Estimates, from a fitted model

# ML-estimated unit-cell parameter c [Å]; ML-estimated linear thermal expansion coefficient [10⁻⁶ K⁻¹]; ML-estimated formation enthalpy [eV/atom]; ML-estimated mean atomic volume [Å^3]
HoSi2Pb2 (P-3m1), 11.06 14.3 -0.31 24
K$_{2}$FeSi$_{2}$Te$_{6}$F (#136), 9.19 20.7 -0.77 31
intermetallic In$_{0.92}$Pb$_{0.08}$ (#139), 5.44 28.6 -0.04 26
CTe$_{4}$Br$_{6}$ (#138), 10.06 31.5 -0.08 33